Surrogate-model predictions

ML-r2SCAN+rVV10 run on Ca (001)–MgF₂ (110) interface (remark: this method failed a lab check: a work of adhesion's change between two substrates) finished: ideal work of separation = 0.64 J/m^2
ML-r2SCAN+rVV10 run on R3̄m Pt₃Te₄ (0001)/P3̄1m InSiTe₃ (0001) junction (remark: this method failed a lab check: work of separation) finished: ideal work of separation = 0.45 J/m^2